Note: every value here is a machine-learned estimate of the named method's result; none was calculated or measured. Some random noise has been added.

Method: surrogate HSE06; property: defect-pair binding energy; structure: the first-neighbour pair formed by Cu at an interstitial site and interstitial Pt in ZrSiO4 (remark: all defects neutral); value: 1.1 eV.
The short answer is that the surrogate HSE06 binding energy (cost of moving the two defects far apart, all species neutral) for SiGe containing the Ca-on-Ge substitution and the O_Ge substitutional defect as nearest neighbours is about 3.1 eV.
Modelling one Cu atom in an interstitial position held at the vacancy-dopant cluster PV in Ge (Fd-3m) with surrogate HSE06, one finds that the sequential binding energy (energy with which the preformed neutral cluster holds one further neutral interstitial) is 3.9 eV.
For Cd substituting for Ge and one Al atom in place of a host Ge atom side by side in germanium (remark: all defects neutral), the pair binding energy at the surrogate HSE06 level of theory is 0.1 eV.
Property: pairwise binding energy; system: an interstitial Hf atom as a nearest neighbour of one Mn atom in an interstitial position in MgO (Fm-3m) (remark: all defects neutral); surrogate HSE06 value: 4.87 eV.
Surrogate HSE06 | CaF2 (Fm-3m) with Na at an interstitial site sitting right next to one C atom in an interstitial position | association energy (energy released on pairing, with all species neutral) | about 4.20 eV
For a system consisting of a film of Sn(100) on rock salt-type NbC(001) with Al impurities at 7.3e14 cm⁻² at the interface (remark: not checked against measurements), the surrogate r2SCAN film-substrate work of separation (including relaxation, with the impurity remaining on the surface where it is more stable) is about 0.99 J/m².
Note on N-ended ε-Fe2N-type Ta2N(-12-11) covered first with B at 6.9 atoms per nm² and then with NiAl(110) (remark: this method has passed no lab check, and failed one on pairs that react): interfacial work of separation with surrogate r2SCAN+rVV10 is 3.5 J/m2.
The surrogate r2SCAN functional places the interfacial segregation energy for a single vanadium interstitial at the interface that SiGe(001) forms with Re (remark: an idealized interface) at about -2.3 eV.
With surrogate r2SCAN, the work of separation (relaxed, with the impurity staying on whichever surface gives the lower energy) for TiN(001) in contact with TiO2-ended cubic perovskite-type SrTiO3(001) across an interface containing Cl at 2.6 atoms per nm² (remark: not checked against measurements) is 0.2 J/m2.
As for a substitutional Cr atom with the Nb-on-Ge substitution as its nearest neighbour in Ge (Fd-3m), the pair dissociation energy (energy needed to split the neutral pair into isolated neutral defects) with surrogate HSE06 comes out at 2.30 eV.
[surrogate HSE06] The neutral complex binding energy for a vacancy on the O sublattice in the first coordination shell of Nb at a site normally held by Sc in Sc2O3 (Ia-3) is -0.2 eV.
Note on a defect pair in BeO (P63mc) with Si substituting for Be next to the C_O substitutional defect: neutral-state binding energy with surrogate HSE06 is 5.65 eV.
Within the surrogate HSE06 approximation, the binding energy for a single Ag interstitial next to substitutional Ba on the Zr site in ZrSiO4 (remark: all defects neutral) takes the value 5.70 eV.
